Approximate values: calculated results with some random noise added.

Applied to a complex of substitutional N on the O site and substitutional F on the O site in rhombohedral perovskite lanthanum aluminate, approximate DFT-r2SCAN gives the binding energy (positive if they attract) (F_O(+1) + N_O(+3) → F_O–N_O(+4)) as -0.59 eV.
The short answer is that the approximate DFT-r2SCAN segregation energy (from the interior of GaAs) for the In0.25Ga0.75As/GaAs(001) heterojunction with an interfacial P_As defect (1.56×10¹⁴ cm⁻²) is 0.00 eV.
This section concerns a zirconium–oxygen divacancy in ordered Hf0.5Zr0.5O2 (Pc, atomically ordered alloy) (remark: the host may rearrange around v_O–v_Zr(+1); the host may rearrange around v_O–v_Zr(0)), whose transition level above valence band (+1/0) in approximate DFT-r2SCAN is about 1.09 eV.
The short answer is that the approximate r2SCAN (Ansatz, on a learned potential's structure, coarse mesh) segregation energy per defect for a Σ9(221) copper grain boundary with carbon in interstices 1 and 3, oxygen substituted at the spacious site and sulfur substituted at the tight site is about -0.59 eV.
Note that the approximate DFT-r2SCAN partition energy (inside AlAs less inside GaAs) for the AlAs/GaAs(001) heterojunction with an interfacial P_As defect (1.56×10¹⁴ cm⁻²) is -0.1 eV.
In the approximate HSE06 + spin-orbit coupling description of the GaAs/GaAs0.8125Sb0.1875 interface (substrate: Al0.875Ga0.125As(001)), the electron barrier from the first layer into the second is about 0.1 eV.
Our approximate r2SCAN (VASP, relaxed, k points: 4, spin orbit: False) estimate of the shift of the electron barrier for In-doped a-Ti0.62(Si,Ge)0.38/Si0.5Ge0.5 contact sample 1 (dopant on Si site 1, plane 3, coordination: 2 Ge + 2 Si) is 0.14 eV.
Going by approximate r2SCAN+rVV10 with HSE06 band edges, the hole barrier from the lower sheet into the upper for a GaTe/HgI2 van der Waals heterostructure (remark: this method failed a lab check: barrier for holes) should be about -0.59 eV.
We report the approximate DFT-r2SCAN segregation energy (from the interior of Si0.5Ge0.5) for Be_Ge or Be_Si at the Si0.5Ge0.5/Si(111) interface (1.95×10¹⁴ cm⁻²) (remark: the alloy is an ordered stand-in) as 0.10 eV.
Within approximate DFT-HSE06, the migration barrier (in all three dimensions) for Au hopping between interstitial positions in gallium antimonide (q=+1) comes to 0.19 eV.
For a complex of substitutional S on the O site and substitutional C on the Si site in quartz (silica) (P3_221) (remark: C_Si–S_O can rearrange into a lower defect), the transition level above valence band (0/-1) expected from approximate DFT-HSE06 is about 7.5 eV.
Modelling Ta migration by the vacancy mechanism in Ti (P63/mmc, hcp, on Ti's site, paired with a vacancy of Ti) with approximate DFT-r2SCAN, one finds that the vacancy formation energy is 2.34 eV.
The predicted migration barrier (at least along [1 0 0]) for V_S-mediated Cl_S diffusion in bulk 2H-tungsten disulfide (P6_3/mmc, q=+1) (remark: At the highest saddle the closed shell isn't the lowest electronic state), using approximate DFT-HSE06, is about 3.2 eV.
Here the electron barrier for a Pd4S(110)/Ca3V2O8(100) stack (remark: this method failed a lab check: a barrier's change between two metals on one substrate) is given by approximate r2SCAN+rVV10 with HSE06 band edges as 0.9 eV.
At the approximate DFT-HSE06 level, the binding energy (positive if they attract) (between neutral defects) for a complex of substitutional N on the O site and substitutional Al on the In site in bixbyite indium oxide is -0.1 eV.
